At the ML-DFT-r2SCAN level, Ti12Al5SnAu2 intermetallic [No. 221] shows a Poisson coefficient of 0.275.
At the ML-DFT-r2SCAN level, NaCoC8 (sodium cobalt carbide) [No. 69] shows a Poisson coefficient of 0.237.
According to ML-DFT-r2SCAN, Ti2FeAgC (titanium iron silver carbide) [No. 123] has a Poisson coefficient of 0.263.
At the ML-r2SCAN+U level, TiGa3O15F8 [P-1] shows a Poisson coefficient of 0.224.
At the ML-DFT-r2SCAN level, Mg2Pt8P (magnesium platinum phosphide) [No. 123] shows a Poisson coefficient of 0.331.
According to ML-DFT-r2SCAN, Ni2CoSe4 (nickel cobalt selenide) [No. 12] has a Poisson coefficient of 0.283.
According to ML-DFT-r2SCAN, Rh5AuAs (rhodium gold arsenide) [No. 123] has a Poisson coefficient of 0.341.
At the ML-DFT-r2SCAN level, TiScFe2Ir2Zn2 [No. 115] shows a Poisson coefficient of 0.349.